A fitted model's guesses for real and hypothetical materials (not simulated directly)

ML-r²SCAN with HSE06's shift run on silicon zirconium oxynitride glass (Si0.79Zr0.21O1.195N0.537) (remark: a learned potential made the glass; this method failed a lab check) finished: predicted Tauc gap = 4.08 eV
ML-r2SCAN run on SnSb2SeS (I4mm) finished: plasma frequency = 3.07 eV